Calculated results with some random noise added

| Crystal | Symmetry | System | Method | Remark | Result |
|---|---|---|---|---|---|
| bixbyite scandia | Ia-3, #206 | diffusion of interstitial hydrogen, +1 charge state | approximate r2SCAN | - | barrier to long-range migration in three dimensions 0.9 eV |
| diamond-cubic carbon | Fd-3m, #227 | diffusion of interstitial gallium, +1 charge state | approximate HSE06 | - | energy barrier for migration along [0 1 1] 3.58 eV |
| θ-aluminum oxide | C2/m, #12 | diffusion of interstitial argon, neutral | approximate r2SCAN | - | energy barrier for migration along [0 1 0] 0.27 eV |
| aluminum arsenide | - | diffusion of arsenic-site nitrogen via arsenic vacancies, +1 charge state | approximate r2SCAN | - | barrier to long-range migration in three dimensions 3.36 eV |
| orthorhombic nickel monosilicide | Pnma, #62 | diffusion of nickel-site manganese via nickel vacancies | approximate r2SCAN | - | barrier to long-range migration in three dimensions 2.75 eV |
| gallium antimonide | - | diffusion of interstitial manganese, +1 charge state, unpaired electrons: 4 | approximate HSE06 | - | barrier to long-range migration in three dimensions 0.37 eV |
| InGaZnO4 | P2/m | Ca migration by the interstitial mechanism, ordered crystalline, charge +2 | approximate HSE06 | - | energy barrier for migration along [0 1 0] 1.28 eV |
| Ge | Fd-3m | B migration by the interstitial mechanism, diamond-cubic, charge +1 | approximate r2SCAN | - | barrier to long-range migration in three dimensions 0.19 eV |
| HfSiO4 | I41/amd | Cl migration by the vacancy mechanism, zircon-type, on O's site, paired with a vacancy of O, charge +3 | approximate r2SCAN | - | barrier to long-range migration in three dimensions 2.67 eV |
| rhombohedral yttrium oxyfluoride | R-3m, #166 | diffusion of interstitial hydrogen, -1 charge state | approximate HSE06 | - | barrier to long-range migration in three dimensions 1.1 eV |
| β-silicon nitride | P63/m, #176 | diffusion of interstitial hydrogen, -1 charge state | approximate HSE06 | - | energy barrier for migration along [0 0 1] 0.9 eV |
| polar orthorhombic hafnia | Pca21, #29 | diffusion of interstitial indium, +3 charge state | approximate r2SCAN | r2SCAN's barrier changed by +0.53 eV from the smaller supercell to the larger, so it may not be converged in the cell's size | energy barrier for migration along [0 0 1] 2.1 eV |